Compound; Functional; Remark; Hole barrier [eV]
Nb5Si3(110) [I4/mcm] contact on Cd2GeAs4(100) [Pnma]; ML-r2SCAN+rVV10 with HSE06 band edges; this method failed a lab check; 0.3